Estimates, from a fitted model

For each compound: ML-estimated highest zone-center phonon frequency [cm⁻¹]; ML-estimated Debye θ [K]; ML-estimated formation enthalpy [eV per atom]; ML-estimated volume per atom [Å³/atom]
LiTa₀.₂₉Nb₀.₇₁O₃ | 883 513 -2.8 10.57
PHBr₆ [No. 62] | 1204 118 -0.34 30.2
TaSb | 212 300 -0.24 20.5
YPtIn₅ | 185 229 -0.54 23.0
Cs₂CdAs₂O₆Br₂ | 903 198 -1.7 22.2
BaAlSnH [No. 156] | 1156 284 -0.56 24.3
Zn₀.₀₄Cd₀.₉₆Te | 161 162 -0.51 33.0
Eu3HgO5 | 546 290 -2.8 15.29